compound & functional & remark & estimated E_g (Tauc) [eV] \\
\hline
amorphous La72Ti15Y13 oxide & ML-r2SCAN with HSE06's shift & a learned potential made the glass; this method failed a lab check & 4.69 \\
Te-Se-Sn-S glass (29 at.% Se, 18 at.% Sn and 17 at.% S, balance Te) & ML-r2SCAN with HSE06's shift & a learned potential made the glass; this method failed a lab check & 0.77 \\
non-crystalline Ti-As (17 at.% As, balance Ti) & ML-r2SCAN with HSE06's shift & a learned potential made the glass; this method failed a lab check & 2.93 \\
tellurium lanthanum oxide glass (Te0.53La0.47O1.765) & ML-r2SCAN with HSE06's shift & a learned potential made the glass; this method failed a lab check & 3.79 \\
Ge-As-Sb glass (29 at.% As and 21 at.% Sb, balance Ge) & ML-r2SCAN with HSE06's shift & a learned potential made the glass; this method failed a lab check & 0.33 \\
amorphous Ta60Sc26Hf14 oxide & ML-r2SCAN with HSE06's shift & a learned potential made the glass; this method failed a lab check & 4.81 \\
silicon magnesium boron oxide glass (Si0.74Mg0.22B0.04O1.76) & ML-r2SCAN with HSE06's shift & a learned potential made the glass; this method failed a lab check & 6.61 \\
Te-Si-As-S glass (22 at.% Si, 13 at.% As and 7 at.% S, balance Te) & ML-r2SCAN with HSE06's shift & a learned potential made the glass; this method failed a lab check & 0.98 \\